Estimates for ideal, clean interfaces

| compound | theory | remark | ideal work of separation (W_sep) [J/m²] |
|---|---|---|---|
| P63/mmc Hf2S(10-12) on Cmce P(010) | surrogate r2SCAN+rVV10 | this method failed a lab check: work of separation | 2.82 |
| tetragonal MoO2 (101)/bcc V (110) interface | surrogate r2SCAN+rVV10 | - | 4.6 |